Output of a DFT surrogate for possibly hypothetical materials

With ML-DFT (r2SCAN), we obtain for glassy Nb0.32Te0.68 (remark: a learned potential made the glass) a static relative permittivity ε_r of 21.5.